Surrogate-model predictions (not simulated directly):

film of Ti2GaN(0001) on rhombohedral MoS2(0001)
functional: ML-r²SCAN+rVV10
remark: this method failed a lab check
separation work: 2.50 J/m2

film of Cu2SnTe3(010) on CuAlS2(110), lattice match 2
functional: ML-r²SCAN+rVV10
remark: this method failed a lab check
separation work: 0.32 J/m2

film of ZnFe2O4(111) on triclinic HfZrO4(101) [baddeleyite (-101)]
functional: ML-r²SCAN+rVV10
remark: this method failed a lab check
separation work: 2.23 J/m2

film of Fe(110) on TiSi2(001) [Fddd]
functional: ML-r²SCAN+rVV10
remark: this method failed a lab check
separation work: 4.45 J/m2